# Values estimated by a neural network for materials that may not exist

| Compound | Space group | Case | Theory | Result |
|---|---|---|---|---|
| CaSnTeO6 | No. 163 | - | ML-hybrid DFT (HSE06) | predicted minimum direct band gap with spin-orbit coupling 4.77 eV |
| BiRh2O2(SbO4) | No. 107 | - | ML-r²SCAN and HSE06 | wavenumber of the highest-lying longitudinal polar phonon 707 cm^-1 |
| MnV4O8 | No. 5 | - | ML-r²SCAN+U | energy span of the magnon dispersion 111 meV |
| Sc4PrAu2In | No. 166 | - | ML-DFT (r2SCAN) | C33 126 GPa |
| Y2Sc2NbPt5 | No. 12 | - | ML-DFT (r2SCAN) | bulk modulus 134 GPa |
| Na3Mo2O4 | No. 12 | - | ML-DFT (r2SCAN) | absolute spin polarisation at the Fermi level 0.5 % |
| Mg2Ca3Se5 | No. 119 | 300 K | ML-r²SCAN+rVV10 | heat-capacity-weighted anharmonic phonon linewidth as a percentage of frequency 1.91 |
| BaCoSb2O8 | P-1 | - | ML-r²SCAN+U shifted to the HSE06 gap | direct-transition absorption onset at α = 1 × 10⁴ cm⁻¹ 2.94 eV |
| CaNiPd3O8 | R-3m | - | ML-DFT (r2SCAN) | largest local moment 1.63 Bohr magnetons |
| K2Na2OBr2 | No. 139 | - | ML-DFT (r2SCAN) | phonon cutoff frequency 416 cm^-1 |
| Ra2BaSeO6 | Fm-3m | - | ML-DFT (r2SCAN) | energy difference between the first and second conduction bands 1.95 eV |
| AgScAs2O7 | P21/c | - | ML-DFT (r2SCAN) | energy difference between the first and second conduction bands 1.03 eV |
| lanthanum arsenate | No. 14 | - | ML-DFT (r2SCAN) | average LO phonon energy 52.0 meV |
| Sc5Cu6Au | No. 71 | - | ML-DFT (r2SCAN) | average interband contribution to Im(ε) in the 800–2500 nm range 35.0 |
| CsKFe2Br8 | P-1 | - | ML-r²SCAN+U+rVV10 shifted to the HSE06 gap | refractive index extrapolated to infinite wavelength 1.84 |
| Mn2SnSiO6 | No. 122 | 300 K | ML-r²SCAN+U | lattice heat conductivity 3.09 W m⁻¹ K⁻¹ |